Predictions of a model fitted to DFT

* Mg0.3125Zn0.6875O/In0.1875Ga0.8125N heterojunction, coherently strained to (0001)-oriented In0.25Ga0.75N: ML-HSE06+SOC (remark: this method failed a lab check) conduction-band offset (In0.1875Ga0.8125N minus Mg0.3125Zn0.6875O) -0.59 eV
* interface between Pd(111) and polar orthorhombic hafnia-type HfO2(210): ML-r2SCAN+rVV10 with HSE06 band edges n-type Schottky barrier 3.38 eV
* S3 Se9 Ta4 V2 (P-421m): ML-r2SCAN ΔHf -0.99 eV per atom
* Rh, dilute Hf impurity: ML-r2SCAN solution energy relative to the elemental solute -2.62 eV
* Ge1 O6 Ti2 (P-31m): ML-r2SCAN+U estimated Eg 2.06 eV
* (10-2)-oriented La6 Pt1 Rh3 surface (P21/m): an ML model of the study of adsorption in HSE06+D4 (starting from r2SCAN's structures) energy of adsorption of CO from the D4-corrected HSE06 hybrid functional -1.98 eV
* Sr2ScF7 (P21/c), (011) surface: ML-r2SCAN+rVV10 surface energy 0.71 J m-2
* hexagonal AuSn(0001)/monoclinic BiVO4(110): ML-r2SCAN+rVV10 with HSE06 band edges (remark: this method failed a lab check) n-type Schottky barrier 0.52 eV
* YPd3 on GaP(001): ML-r2SCAN interfacial energy 0.27 J m-2
* ZnTe/In0.3125Ga0.6875P heterojunction, coherently strained to (110)-oriented InP: ML-HSE06+SOC (remark: this method failed a lab check) conduction-band offset (In0.3125Ga0.6875P minus ZnTe) -1.02 eV
* RaHgGe2O6 (P212121): ML-r2SCAN elastic shear modulus 24.1 GPa
* amorphous 57.1ZrO2–28.6HfO2–14.3La2O3 (mol%): ML-r2SCAN (remark: a learned potential made the glass) total dielectric constant (electronic + ionic) 23.2
* F1 La1 S1 (P63/mmc), point defect V_{F}: ML-r2SCAN with HSE06 band edges (remark: further charges may be stable) ε(+/0) − Ev 3.06 eV
* Ba3 Mo2 O9 (P63cm), point defect V_{O}: ML-HSE06 (remark: further charges may be stable) ε(+/0) − Ev 3.61 eV
* Hf3 Hg1 O7 (Cc): ML-HSE06 electronic contribution to the dielectric constant 4.52
* Ga1 O12 Sb1 Ti4 (P2/m), carriers: electrons: ML-HSE06 with spin-orbit coupling where it matters, over all directions CBM effective mass 1.18 m0
* Fd-3m NdMg2(100) on I41/amd YPO4(100), fit 2: ML-r2SCAN+rVV10 with HSE06 band edges (remark: this method failed a lab check; 4f levels left out) n-type Schottky barrier 2.26 eV
* NaIr(SeO4)2 (R-3): ML-r2SCAN CBM effective mass 0.61 m0
* Al9 Ca3 Cu2 (Immm), single Cu ↔ Al site swap, charge: 0: ML-r2SCAN E_f (close antisite pair) 0.17 eV
* Be2 Se3 Zn1 (Cc), point defect Li_{Zn}: ML-r2SCAN with HSE06 band edges (remark: further charges may be stable) ε(+/0) − Ev 0.06 eV
* Ag, dilute Sb impurity: ML-r2SCAN solution energy relative to the elemental solute 0.23 eV
* R-3m RbHoS2(10-14) on I41/amd HfSiO4(101): ML-r2SCAN+rVV10 with HSE06 band edges (remark: 4f levels left out) valence-band offset (RbHoS2 minus HfSiO4) 2.25 eV
* Ga1 N2 Zr1 (P-1): ML-r2SCAN ΔHf -1.14 eV per atom
* amorphous Si0.79Ba0.21O1.462N0.218: ML-r2SCAN+rVV10 (remark: a learned potential made the glass) density (d) 3.22 g/cm3
* Sc2SbSe (Cmcm): ML-r2SCAN plasma energy ħω_p 3.06 eV
* amorphous Ge26Si18Se32Te24: an ML model of a learned potential mass per unit volume 4.25 g/cm3
* Cu2 Hf1 Te3 (C2/m), point defect N_{Te}, growth conditions most conducive to defect formation: ML-r2SCAN with HSE06 band edges (remark: further charges may be stable) energy of defect formation with the Fermi level at the gap centre 1.35 eV
* rhombohedral NiBr2(0001) covered by cubic NaBr(110): ML-r2SCAN+rVV10 (remark: this method failed a lab check) separation work 0.19 J m-2
* ordered GaSb0.75P0.25 (P-43m), gallium vacancy hopping, ion charge: 3, path: the easiest: ML-r2SCAN+rVV10 on a learned potential's paths barrier height for migration 1.52 eV
* Cs1 Ge6 Sb4 Se6 Ta3 (Pmm2): ML-r2SCAN+rVV10 orientation-averaged linear expansion coefficient α(300 K) 10.8 ppm/K
* Hf4MnWC4 (R3m): ML-r2SCAN, quasi-harmonic to first order mean linear thermal expansion coefficient at room temperature from r2SCAN 5.6 ppm/K
* Co3 La4 Ni1 O12 (P-1): ML-HSE06 electronic contribution to the dielectric constant 7.51